In0.875Ga0.125As/In0.6875Al0.3125As0.125P0.875 on ZnTe(001) by ML-HSE06+SOC (remark: this method failed a lab check) -> VBM of In<sub>0.875</sub>Ga<sub>0.125</sub>As relative to In<sub>0.6875</sub>Al<sub>0.3125</sub>As<sub>0.125</sub>P<sub>0.875</sub> 0.3 eV
Al<sub>0.375</sub>Ga<sub>0.625</sub>As/InP heterojunction, strained to InAs<sub>0.5</sub>P<sub>0.5</sub> (001) by ML-HSE06+SOC (remark: this method failed a lab check) -> VBM of Al<sub>0.375</sub>Ga<sub>0.625</sub>As relative to InP 0.4 eV
InAs/In<sub>0.0625</sub>Al<sub>0.6875</sub>Ga<sub>0.25</sub>As<sub>0.5625</sub>Sb<sub>0.4375</sub> heterojunction, strained to InP (001) by ML-HSE06+SOC (remark: this method failed a lab check) -> VBM of InAs relative to In<sub>0.0625</sub>Al<sub>0.6875</sub>Ga<sub>0.25</sub>As<sub>0.5625</sub>Sb<sub>0.4375</sub> 0.1 eV
GaN/In<sub>0.125</sub>Al<sub>0.25</sub>Ga<sub>0.625</sub>N heterojunction, strained to Al<sub>0.125</sub>Ga<sub>0.875</sub>N (0001) by ML-HSE06+SOC (remark: this method failed a lab check) -> VBM of GaN relative to In<sub>0.125</sub>Al<sub>0.25</sub>Ga<sub>0.625</sub>N 0.0 eV
In<sub>0.8125</sub>Ga<sub>0.1875</sub>As<sub>0.6875</sub>P<sub>0.3125</sub>/InP heterojunction, strained to InAs (001) by ML-HSE06+SOC (remark: this method failed a lab check) -> VBM of In<sub>0.8125</sub>Ga<sub>0.1875</sub>As<sub>0.6875</sub>P<sub>0.3125</sub> relative to InP 0.2 eV
GaAs<sub>0.25</sub>Sb<sub>0.75</sub>/In<sub>0.5625</sub>Al<sub>0.4375</sub>As heterojunction, strained to In<sub>0.5</sub>Al<sub>0.5</sub>P (001) by ML-HSE06+SOC (remark: this method failed a lab check) -> VBM of GaAs<sub>0.25</sub>Sb<sub>0.75</sub> relative to In<sub>0.5625</sub>Al<sub>0.4375</sub>As 1.0 eV
AlAs<sub>0.0625</sub>P<sub>0.9375</sub>/GaAs<sub>0.375</sub>P<sub>0.625</sub> heterojunction, strained to AlAs<sub>0.3125</sub>P<sub>0.6875</sub> (001) by ML-HSE06+SOC (remark: this method failed a lab check) -> VBM of AlAs<sub>0.0625</sub>P<sub>0.9375</sub> relative to GaAs<sub>0.375</sub>P<sub>0.625</sub> -0.8 eV
AlAs<sub>0.0625</sub>P<sub>0.9375</sub>/In<sub>0.0625</sub>Ga<sub>0.9375</sub>As heterojunction, strained to GaP (001) by ML-HSE06+SOC (remark: this method failed a lab check) -> VBM of AlAs<sub>0.0625</sub>P<sub>0.9375</sub> relative to In<sub>0.0625</sub>Ga<sub>0.9375</sub>As -1.3 eV
In<sub>0.5625</sub>Ga<sub>0.4375</sub>As/In<sub>0.5</sub>Al<sub>0.0625</sub>Ga<sub>0.4375</sub>As heterojunction, strained to In<sub>0.25</sub>Al<sub>0.75</sub>As (001) by ML-HSE06+SOC (remark: this method failed a lab check) -> VBM of In<sub>0.5625</sub>Ga<sub>0.4375</sub>As relative to In<sub>0.5</sub>Al<sub>0.0625</sub>Ga<sub>0.4375</sub>As 0.1 eV
AlAs0.75Sb0.25/Al0.8125Ga0.1875As0.375P0.625 on GaAs(001) by ML-HSE06+SOC (remark: this method failed a lab check) -> VBM of AlAs<sub>0.75</sub>Sb<sub>0.25</sub> relative to Al<sub>0.8125</sub>Ga<sub>0.1875</sub>As<sub>0.375</sub>P<sub>0.625</sub> 0.6 eV
In<sub>0.5625</sub>Al<sub>0.4375</sub>As<sub>0.4375</sub>P<sub>0.5625</sub>/ZnTe heterojunction, strained to InP (001) by ML-HSE06+SOC (remark: this method failed a lab check) -> VBM of In<sub>0.5625</sub>Al<sub>0.4375</sub>As<sub>0.4375</sub>P<sub>0.5625</sub> relative to ZnTe -0.5 eV
Al0.25Ga0.75As/AlAs0.5P0.5 on AlAs0.375P0.625(001) by ML-HSE06+SOC (remark: this method failed a lab check) -> VBM of Al<sub>0.25</sub>Ga<sub>0.75</sub>As relative to AlAs<sub>0.5</sub>P<sub>0.5</sub> 0.8 eV
In<sub>0.375</sub>Ga<sub>0.625</sub>As<sub>0.8125</sub>P<sub>0.1875</sub>/Al<sub>0.25</sub>Ga<sub>0.75</sub>As heterojunction, strained to GaAs (001) by ML-HSE06+SOC (remark: this method failed a lab check) -> VBM of In<sub>0.375</sub>Ga<sub>0.625</sub>As<sub>0.8125</sub>P<sub>0.1875</sub> relative to Al<sub>0.25</sub>Ga<sub>0.75</sub>As 0.2 eV
CdS0.8125Se0.1875/Zn0.0625Cd0.5625Mg0.375S0.375Te0.625 on ZnTe(001) by ML-HSE06+SOC (remark: this method failed a lab check) -> VBM of CdS<sub>0.8125</sub>Se<sub>0.1875</sub> relative to Zn<sub>0.0625</sub>Cd<sub>0.5625</sub>Mg<sub>0.375</sub>S<sub>0.375</sub>Te<sub>0.625</sub> -0.7 eV
In0.875Al0.125As/In0.625Al0.375As0.75Sb0.25 on InP(001) by ML-HSE06+SOC (remark: this method failed a lab check) -> VBM of In<sub>0.875</sub>Al<sub>0.125</sub>As relative to In<sub>0.625</sub>Al<sub>0.375</sub>As<sub>0.75</sub>Sb<sub>0.25</sub> -0.2 eV
Si<sub>0.0625</sub>Ge<sub>0.9375</sub>/Si<sub>0.71875</sub>Ge<sub>0.28125</sub> heterojunction, strained to Ge (001) by ML-HSE06+SOC (remark: this method failed a lab check) -> VBM of Si<sub>0.0625</sub>Ge<sub>0.9375</sub> relative to Si<sub>0.71875</sub>Ge<sub>0.28125</sub> 0.3 eV